Approximate values: calculated results with some random noise added.

If approximate r2SCAN is used for Mg on Zn's site next to N on O's site in InGaZnO4 (P2/m, an ordered alloy), the resulting minimum energy found with respect to the nearest pair for charge -1 and defect–defect distance 5.02 Å is -0.04 eV.
Question: For a nearest-neighbor v_{O}–F_{O} pair in rutile GeO2, what is the minimum energy found with respect to the nearest pair for charge +3 and defect–defect distance 4.3 Å in approximate r2SCAN? Answer: about 0.16 eV.
Approximate r2SCAN | Cl on O's site next to Mg on Al's site in α-Al2O3 (R-3c) | minimum energy found with respect to the nearest pair for charge 0 and defect–defect distance 3.86 Å | about 0.28 eV
For a nearest-neighbor v_{Sc}–v_{O} pair in C-type Sc2O3, approximate r2SCAN gives the minimum energy found with respect to the nearest pair for charge -1 and defect–defect distance 4.65 Å as about 1.33 eV.
Checked the approximate r2SCAN minimum energy found with respect to the nearest pair for charge +2 and defect–defect distance 4.0 Å for a nearest-neighbor Hf_{Y}–F_{O} pair in cubic Y2O3 and got -0.2 eV.
Turning to a nearest-neighbor v_{O}–Nb_{Hf} pair in baddeleyite-type HfO2, the approximate r2SCAN minimum energy found with respect to the nearest pair for charge +3 and defect–defect distance 4.98 Å amounts to about -0.2 eV.
Note on a nearest-neighbor Sn_{Ga}–O_{N} pair in GaN: minimum energy found with respect to the nearest pair for charge +2 and defect–defect distance 3.74 Å with approximate r2SCAN is -0.56 eV.
The minimum energy found with respect to the nearest pair for charge -1 and defect–defect distance 3.61 Å obtained with approximate r2SCAN for a nearest-neighbor P_{C}–Be_{Si} pair in 4H-SiC (P6_3mc, no. 186) is 0.9 eV.
In this work, the minimum energy found with respect to the nearest pair for charge 0 and defect–defect distance 5.68 Å for a nearest-neighbor N_{Ge}–Al_{Ge} pair in Ge at the approximate r2SCAN level is about 1.01 eV.
Result for Mg on Ga's site next to a vacancy of N in wurtzite GaN (P63mc), approximate r2SCAN level, minimum energy found with respect to the nearest pair for charge +2 and defect–defect distance 3.73 Å: 0.57 eV.
In approximate r2SCAN, the minimum energy found with respect to the nearest pair for charge 0 and defect–defect distance 4.52 Å associated with a nearest-neighbor Bi_{Si}–B_{Si} pair in Si is 0.29 eV.
Checked the approximate r2SCAN minimum energy found with respect to the nearest pair for charge +2 and defect–defect distance 4.36 Å for a nearest-neighbor v_{C}–S_{C} pair in 4H-SiC and got 0.7 eV.
As for F on O's site next to Mo on In's site in bixbyite In2O3 (Ia-3), the minimum energy found with respect to the nearest pair for charge +4 and defect–defect distance 4.34 Å with approximate r2SCAN comes out at -0.1 eV.
For a nearest-neighbor Y_{Zr}–F_{O} pair in zircon (ZrSiO4), approximate r2SCAN gives the minimum energy found with respect to the nearest pair for charge 0 and defect–defect distance 4.91 Å as about 0.6 eV.
As for a nearest-neighbor Zr_{Hf}–C_{O} pair in polar orthorhombic HfO2 (Pca2_1, no. 29), the minimum energy found with respect to the nearest pair for charge -2 and defect–defect distance 4.22 Å with approximate r2SCAN comes out at -0.05 eV.
At the approximate r2SCAN level, the minimum energy found with respect to the nearest pair for charge -4 and defect–defect distance 5.67 Å for a nearest-neighbor v_{Ga}–Mg_{Ga} pair in GaAs (remark: Mg_Ga–v_Ga can rearrange into a lower defect) is about -0.37 eV.
With approximate r2SCAN, the minimum energy found with respect to the nearest pair for charge 0 and defect–defect distance 4.7 Å for a nearest-neighbor O_{As}–Mg_{Ga} pair in GaAs is about 1.13 eV.
If approximate r2SCAN is used for Sn on Ga's site next to Zn on Ga's site in wurtzite GaN (P63mc), the resulting minimum energy found with respect to the nearest pair for charge 0 and defect–defect distance 4.5 Å is about 0.25 eV.
